Surrogate-model predictions

formula  functional  work of separation [J m⁻²]
cubic TmAu(110)/α-Al(110)  surrogate r²SCAN+rVV10  2.28
P63/mcm Zr5Si3(0001) on C2/m Ni3Sn4(20-1)  surrogate r²SCAN+rVV10  3.05